crystal & space group & method & remark & result \\
\hline
BaInSn & Imm2 & ML-r²SCAN, quasi-harmonic to first order & - & r²SCAN orientation-averaged coefficient of linear thermal expansion at 300 K 16.5 ×10⁻⁶ K⁻¹ \\
Hf2SiSeS5 & Cmcm & ML-hybrid DFT (HSE06) & - & predicted electronic band gap 1.61 eV \\
amorphous SiO$_{2}$–HfO$_{2}$ dielectric stack incorporating a layer of U–Mo–O with cation fractions of 75% U and 25% Mo & - & ML-DFT (r2SCAN) & a learned potential made the glass; this method failed a lab check; the HfO2 is largely crystalline & Vth change -0.253 V \\
FrO$_{6}$V$_{3}$ & C2/c & ML-hybrid DFT (HSE06) & - & formation enthalpy -2.51 eV/atom \\
GeSi$_{2}$Sr$_{2}$ & C2/m & ML-DFT (r2SCAN) & - & B$_{0}$ 49.3 GPa \\
Ba$_{2}$CrO$_{6}$Sb & Fm-3m & ML-r²SCAN+U & without LO-TO splitting & highest Γ-point phonon frequency 727 cm^-1 \\
CaCo$_{3}$Mg$_{8}$O$_{32}$P$_{8}$ & P1 & ML-r²SCAN+U & - & B$_{0}$ 102 GPa \\
AgO$_{6}$TlV$_{2}$ & C2/c & ML-DFT (r2SCAN) & - & effective mass of holes 7.6 mₑ \\